Predictions of a model fitted to DFT for real and hypothetical materials

Within ML-r²SCAN, the monoclinic Zn7GeF16(001) surface (space group C2, No. 5) is found to have a specific surface energy of 0.4 J/m^2.
Within ML-r²SCAN, the monoclinic ordered Ge0.75Si0.25O2(20-1) surface (space group C2/m, No. 12) is found to have an E_vac − E_VBM of 8.2 eV.
Within ML-r2SCAN+rVV10, the AgBiP2Se6 bilayer (remark: this method failed a lab check) is found to have a work of separation of 0.26 J/m^2.
Within ML-r2SCAN+rVV10 with HSE06 band edges, Sb(0001) on a ZnF2(110) substrate is found to have an n-type Schottky barrier height of 0.8 eV.
orthorhombic Ga4As9Ru3Rh3 (space group Pmmm, No. 47) was studied in ML-PBEsol, where its ρ(300 K) equals 55 μΩ cm.
Within ML-r2SCAN with HSE06 band edges, the PtSn4/AlGaN2(000-1) interface (remark: this method failed a lab check) is found to have an n-type Schottky barrier height of 2.3 eV.
Within ML-r2SCAN with hybrid band edges, the Ga2Ge2O5/monolayer WS2 interface (remark: a learned potential made the glass; this method failed a lab check) is found to have a conduction-band offset ΔE_c (Ga2Ge2O5 relative to WS2) of 0.0 eV.
amorphous Sb91Sn9 oxide was studied in ML-r2SCAN+rVV10 (remark: a learned potential made the glass), where its density equals 5.8 g cm⁻³.
Within ML-HSE06, monoclinic LiTl4Hg2Cl11 (space group C2/c, No. 15) is found to have a predicted E_gap of 3.4 eV.
Within ML-r²SCAN, the cubic LiRhBi2(210) surface (space group Fm-3m, No. 225) is found to have a WF of 3.8 eV.
orthorhombic La7Rh2Se2 (space group Imm2, No. 44) was studied in ML-r²SCAN, where its ω_p equals 1.6 eV.
the SiTe2/Ga2AsP interface was studied in ML-r2SCAN with hybrid band edges (remark: a learned potential made the glass; this method failed a lab check), where its conduction-band offset ΔE_c (SiTe2 relative to Ga2AsP) equals 1.0 eV.
Within ML-r²SCAN, the (11-20) surface of RbLiSeO4 (space group P63) (from the bulk band edges) is found to have an E_vac − E_VBM of 7.7 eV.
orthorhombic La2MgGe3 (space group Pnma, No. 62) was studied in ML-rev-vdW-DF2, where its formation energy per atom equals -0.8 eV per atom.
Within ML-r²SCAN, In2B (space group P6/mmm) is found to have a predicted E_gap of 0.0 eV.
Within ML-r2SCAN+rVV10 with HSE06 band edges, X1-La2SiO5(010) grown on hexagonal Si3N4(10-10) is found to have a valence-band edge of La2SiO5 above that of Si3N4 of -1.4 eV.
glassy Ge45Se28Te27 was studied in ML-r²SCAN (remark: a learned potential made the glass), where its total dielectric constant (electronic + ionic) equals 25.
Within ML-r2SCAN+rVV10, tetragonal C7H4CuNSn2 (space group I-4, No. 82) is found to have a predicted E_gap of 1.3 eV.
the tetragonal Nb5GeS(112) surface (space group I4mm, No. 107) was studied in ML-r2SCAN+rVV10, where its specific surface energy equals 2.1 J/m^2.
Within ML-r2SCAN+rVV10 with HSE06 band edges, the point defect In(Cd) in trigonal NaYCd2Te2Se2 (space group P-3m1, No. 164) (remark: further charges may be stable) is found to have a charge-state transition level (+/0) referenced to the VBM of 1.5 eV.
Within ML-r2SCAN+rVV10, a dilute Mn solute in Te (space group C2/m) is found to have an enthalpy of solution from the pure element of -0.8 eV.
monoclinic CdHf4O8 (space group Cm, No. 8) was studied in ML-HSE06, where its clamped-ion dielectric permittivity ε(∞) equals 4.9.
Within ML-HSE06 on a learned potential's paths, B migration by the interstitial mechanism in TiPtB (space group F-43m) (path: the easiest) is found to have a diffusion barrier of 0.9 eV.
the interface between Cd3Pb and Al2O3, with 7 O/nm² at the interface was studied in ML-r²SCAN (remark: a learned potential made the glass), where its unrelaxed W_sep equals 2.6 J/m^2.